A fitted model's guesses for known or invented materials (not simulated directly):

We ran ML-r2SCAN+rVV10 on ML GeS supported on CoSi2(111) and found that its unrelaxed work of adhesion is 1.18 J m⁻².

When a-GaAsSe (atomic ratio Ga:As:Se = 9:14:77) is calculated with ML-HSE06 hybrid DFT (remark: a learned potential made the glass), the predicted band gap excluding tail states is 1.96 eV.